Properties predicted by machine learning for real and hypothetical materials:

compound; space group; method; remark; result
fcc Au (111) on top of cubic InSb (111)A, coincidence cell 2; -; ML-r2SCAN+rVV10; this method failed a lab check; work of separation 1.44 J/m²
In3PdZr3; P31m, trigonal; ML-r²SCAN; -; estimated band gap 0.00 eV
CuBaP; Cmce, orthorhombic; ML-HSE; -; estimated band gap 0.42 eV
RuCoSr2O6; Fm-3m, cubic; ML-r2SCAN and HSE06; -; static dielectric constant 28.6